{"compound": "BaMnP2O8", "space_group": "P-3", "method": "ML-r2SCAN+U", "net magnetization [μ_B/atom]": 0.264}
{"compound": "ZnNiF8", "space_group": "P2/c", "method": "ML-r2SCAN", "net magnetization [μ_B/atom]": 0.000}
{"compound": "KSrLa3SiTe5", "space_group": "I4132", "method": "ML-r2SCAN+rVV10", "net magnetization [μ_B/atom]": 0.000}
{"compound": "Sr4Fe9N17", "space_group": "C2", "method": "ML-r2SCAN", "net magnetization [μ_B/atom]": 0.001}
{"compound": "NiAlSi2", "space_group": "P21/m", "method": "ML-r2SCAN", "net magnetization [μ_B/atom]": 0.000}
{"compound": "Sr9Sb3P6Pt5", "space_group": "P-3", "method": "ML-r2SCAN+rVV10", "net magnetization [μ_B/atom]": 0.000}
{"compound": "W4Si7", "space_group": "P-4c2", "method": "ML-r2SCAN", "net magnetization [μ_B/atom]": 0.000}
{"compound": "TiYPd4", "space_group": "C2/m", "method": "ML-r2SCAN", "net magnetization [μ_B/atom]": 0.000}
{"compound": "Cs2RuBr2Cl4", "space_group": "Cm", "method": "ML-r2SCAN+rVV10", "net magnetization [μ_B/atom]": 0.000}
{"compound": "Mg11Sc6Si3S2N16", "space_group": "P-1", "method": "ML-r2SCAN", "net magnetization [μ_B/atom]": 0.000}
{"compound": "Fe2Pd7", "space_group": "Cm", "method": "ML-r2SCAN", "net magnetization [μ_B/atom]": 0.990}
{"compound": "YMg3Mn2SiRu2", "space_group": "P3", "method": "ML-r2SCAN", "net magnetization [μ_B/atom]": 0.001}
{"compound": "TlPbZrNbO6", "space_group": "R3m", "method": "ML-r2SCAN", "net magnetization [μ_B/atom]": 0.000}
{"compound": "TiCoCuIn", "space_group": "F-43m", "method": "ML-r2SCAN", "net magnetization [μ_B/atom]": 0.000}
{"compound": "Na6Cu2Cl7F7", "space_group": "I-42m", "method": "ML-r2SCAN", "net magnetization [μ_B/atom]": 0.001}
{"compound": "MgZnAs4", "space_group": "F222", "method": "ML-r2SCAN", "net magnetization [μ_B/atom]": 0.000}